Estimated by a model fitted to DFT

{"compound": "GaN", "system": "Co–B defect pair (Co_i–B_Ga)", "method": "estimated HSE06", "binding energy (positive if they attract) (B_Ga(0) + Co_i(+2) → B_Ga–Co_i(+2)) [eV]": 0.95}
{"compound": "Si", "system": "Lu–Al defect pair (Lu_Si–Al_Si)", "method": "ML-HSE06", "binding energy (positive if they attract) (Al_Si(-1) + Lu_Si(+1) + h⁺ → Al_Si–Lu_Si(+1)) [eV]": 1.3}
{"compound": "cubic In2O3", "system": "Cu–Sr defect pair (Cu_i–Sr_In)", "method": "ML-estimated HSE06", "binding energy (positive if they attract) (Sr_In(-1) + Cu_i(+1) → Sr_In–Cu_i(0)) [eV]": 0.67}
{"compound": "4H-SiC", "space_group": "P63mc", "system": "Ge on Si's site next to vanadium (V, which isn't a vacancy) on C's site", "method": "ML-estimated HSE06", "binding energy (positive if they attract) (Ge_Si(0) + vanadium_C(0) → Ge_Si–vanadium_C(0)) [eV]": 0.2}
{"compound": "monoclinic HfO2", "space_group": "P21/c", "system": "La on Hf's site next to O on Hf's site", "method": "surrogate HSE06", "binding energy (positive if they attract) (La_Hf(-1) + O_Hf(0) → La_Hf–O_Hf(-1)) [eV]": 0.94}
{"compound": "β-Ga2O3", "system": "Re–N defect pair (Re_Ga–N_O)", "method": "ML-estimated HSE06", "binding energy (positive if they attract) (N_O(+1) + Re_Ga(+2) → N_O–Re_Ga(+3)) [eV]": 0.82}
{"compound": "C", "space_group": "Fd-3m, #227", "system": "Mn–Sc defect pair (Mn_i–Sc_C)", "method": "ML-estimated HSE06", "binding energy (positive if they attract) (between neutral defects) [eV]": 5.01}
{"compound": "HfZrO4", "space_group": "Pc", "system": "Na on Hf's site next to Re on Zr's site, an ordered alloy", "method": "ML-predicted HSE06", "binding energy (positive if they attract) (Na_Hf(-3) + Re_Zr(-3) → Na_Hf–Re_Zr(-6)) [eV]": -1.02}
{"compound": "ZnGaInO4", "space_group": "P2/m, #10", "system": "Y–W defect pair (Y_Zn–W_In), an ordered alloy", "method": "surrogate HSE06", "binding energy (positive if they attract) (between neutral defects) [eV]": -0.16}
{"compound": "α-quartz SiO2", "space_group": "P3221, #154", "system": "O–Li defect pair (O_i–Li_i)", "method": "ML-HSE06", "binding energy (positive if they attract) (Li_i(+1) + O_i(-2) → Li_i–O_i(-1)) [eV]": 3.05}
{"compound": "cubic BAs", "space_group": "F-43m, #216", "system": "O–Na defect pair (O_i–Na_B)", "method": "ML-predicted HSE06", "binding energy (positive if they attract) (Na_B(-2) + O_i(0) → Na_B–O_i(-2)) [eV]": 0.48}
{"compound": "Ge", "system": "Te–Bi defect pair (Te_Ge–Bi_Ge)", "method": "ML-predicted HSE06", "binding energy (positive if they attract) (Bi_Ge(+1) + Te_Ge(+2) → Bi_Ge–Te_Ge(+3)) [eV]": -0.69}
{"compound": "beta-Si3N4", "system": "Na–Zn defect pair (Na_i–Zn_Si)", "method": "estimated HSE06", "binding energy (positive if they attract) (between neutral defects) [eV]": 5.59}
{"compound": "tetragonal TiSrO3", "system": "W–Al defect pair (W_Sr–Al_Ti)", "method": "estimated HSE06", "binding energy (positive if they attract) (Fermi level at mid-gap) [eV]": 0.36}
{"compound": "2H-MoS2", "space_group": "P63/mmc, #194", "system": "C–Ag defect pair (C_S–Ag_Mo)", "method": "estimated HSE06", "binding energy (positive if they attract) (Ag_Mo(-1) + C_S(-1) → Ag_Mo–C_S(-2)) [eV]": 0.59}
{"compound": "GaP", "system": "Ti–Br defect pair (Ti_Ga–Br_P)", "method": "ML-HSE06", "binding energy (positive if they attract) (Br_P(0) + Ti_Ga(-1) → Br_P–Ti_Ga(-1)) [eV]": 0.66}
{"compound": "AlN", "system": "Fe–C defect pair (Fe_i–C_N)", "method": "ML-estimated HSE06", "binding energy (positive if they attract) (C_N(0) + Fe_i(+1) → C_N–Fe_i(+1)) [eV]": 1.86}
{"compound": "wurtzite ZnO", "space_group": "P63mc", "system": "Se on O's site next to interstitial H", "method": "ML-HSE06", "binding energy (positive if they attract) (between neutral defects) [eV]": 0.09}
{"compound": "rutile GeO2", "system": "C–Hf defect pair (C_i–Hf_Ge)", "method": "surrogate HSE06", "binding energy (positive if they attract) (Hf_Ge(0) + C_i(+1) → Hf_Ge–C_i(+1)) [eV]": 0.28}
{"compound": "CaF2", "space_group": "Fm-3m", "system": "interstitial F next to interstitial K", "method": "ML-HSE06", "binding energy (positive if they attract) (Fermi level at the conduction band's bottom) [eV]": 0.22}
{"compound": "corundum (Al2O3)", "system": "vacancy–Fe defect pair (Vac_Al–Fe_Al)", "method": "surrogate HSE06", "binding energy (positive if they attract) (Fe_Al(0) + v_Al(-2) → Fe_Al–v_Al(-2)) [eV]": 1.01}
{"compound": "cubic Y2O3", "space_group": "Ia-3, #206", "system": "Cu–La defect pair (Cu_i–La_Y)", "method": "surrogate HSE06", "binding energy (positive if they attract) (La_Y(0) + Cu_i(+2) → La_Y–Cu_i(+2)) [eV]": 0.07}